ML estimates (not first-principles results).

When a ZnSe/MgS0.8125Se0.1875 heterostructure, (001) orientation, at the in-plane lattice constant of InP is calculated with ML-HSE06 + spin-orbit coupling (remark: this method failed a lab check), the CBM of MgS0.8125Se0.1875 relative to ZnSe is 0.68 eV.